Approximate values: calculated results with some random noise added.

The predicted unrelaxed interfacial separation energy per unit area for NbPt on a-SiO₂ (remark: a learned potential made the glass), using approximate r2SCAN, is 1.3 J m⁻².
For a system consisting of Cr₃Ta on a-HfO₂ (remark: a learned potential made the glass), the approximate r2SCAN unrelaxed interfacial separation energy per unit area is about 3.3 J m⁻².
The approximate r2SCAN prediction for the unrelaxed interfacial separation energy per unit area of PdW on a-ZrO₂ (remark: a learned potential made the glass) is about 1.68 J m⁻².
The approximate r2SCAN value of the unrelaxed interfacial separation energy per unit area for crystalline zirconium on a-ZrO₂, with 7 interfacial O atoms per nm² (remark: a learned potential made the glass) is 3.35 J m⁻².
Estimated unrelaxed separation energy per unit area for monolayer WS2 on Cd(0001) (approximate r2SCAN+rVV10): 0.54 J m⁻².
The short answer is that the approximate r2SCAN unrelaxed interfacial separation energy per unit area for RuY on a-Al₂O₃ (remark: a learned potential made the glass) is 2.91 J m⁻².
At the approximate r2SCAN+rVV10 level, the unrelaxed separation energy per unit area for platinum(111)/1L h-BN is 0.55 J m⁻².
For the unrelaxed separation energy per unit area of monolayer WS2 on Fe(110), approximate r2SCAN+rVV10 yields 1.50 J m⁻².
The approximate r2SCAN+rVV10 unrelaxed separation energy per unit area for monolayer arsenene on In(101) is about 1.1 J m⁻².
Note that the approximate r2SCAN+rVV10 unrelaxed separation energy per unit area for copper(110)/1L hafnium disulfide is about 1.7 J m⁻².
Modelling antimony(011̄2)/1L tin diselenide with approximate r2SCAN+rVV10, one finds that the unrelaxed separation energy per unit area is about 0.13 J m⁻².
Approximate r2SCAN unrelaxed interfacial separation energy per unit area for Al₃Y on a-HfO₂ (remark: a learned potential made the glass): about 2.43 J m⁻².
Question: For thallium(0001)/1L MoSi₂N₄, what is the unrelaxed separation energy per unit area in approximate r2SCAN+rVV10? Answer: 0.27 J m⁻².
